Estimates, from a fitted model

# ML-estimated bandgap [electronvolts]; ML-estimated bulk modulus B [GPa]; ML-estimated thermal conductivity k [W m⁻¹ K⁻¹]
SmPO 1.1 110 3.3
Bi2Te0.64S2.36 0.41 39 0.8
Rb2Eu2H3PtBr7 2.5 18 0.74
NdOCl0.14Br0.86 4.8 60 2.1
Hf1.1Ti0.9O4 3.6 170 3.7
orthorhombic CsPbBr1.08I1.92 (space group Pnma) 2.0 14 0.24
V1.6P0.4O5 2.2 66 2.7
rhombohedral BaSnN2 (space group R-3m) 1.7 90 5.4
orthorhombic Nb2Te8Cu3 (space group Pbam) 0.58 26 1.9
SrCrO2 1.6 110 4.2
MgCuS2 1.5 70 3.5
EuTmCu0.85Na0.15Se3 1.8 52 1.2
Mg0.34Mn0.66GeN2 2.7 160 9
Tm2Mg3Cd12S18 2.7 59 2.2
RbSbP2S6 2.8 18 0.9
AgBiO2 2.1 63 1.8
Al5Bi3O12 3.2 120 5.4
B0.62Ga0.38As0.75Sb0.25 1.4 100 27
BaSnSeO2 1.8 80 3.3
Na11La3Cd2Sb2As6 1.0 35 1.0
AlAgSnS4 2.3 37 0.8
Lu0.75Pr0.25PO4 (space group I41/amd) 8.2 150 5.8
Rb3NaMo0.5W1.5O8 4.7 33 1.2
Cs2RhC2 2.3 30 2.0
ZnGa2I8 3.2 12 0.73
orthorhombic Sn0.92Ge0.08S (space group Pnma) 1.1 35 1.0
Ca0.03Lu0.97PO4 8.6 170 7.5
BaSr(GeO3)3 4.7 80 1.9
Rb2Hg3Te4 1.6 20 0.35
Sr3Se3BrO8 4.3 49 1.4
Mg2Cd(VO4)2 3.1 100 2.7
InCd4AsBr5 2.4 26 0.53